* glassy Si₀.₄Y₀.₃₂Mg₀.₁₈Ti₀.₁OxNy (N/(N+O) = 0.36): an ML model of a learned potential volumetric mass density 3.8 g/cm^3
* glassy Ge₁₇S₂₂Se₆₁: an ML model of a learned potential volumetric mass density 3.5 g/cm^3
* glassy As₃₇Ge₆Se₅₇: an ML model of a learned potential volumetric mass density 4.2 g/cm^3
* amorphous Ge18Sb28Si11Te34Se9: an ML model of a learned potential volumetric mass density 5.2 g/cm^3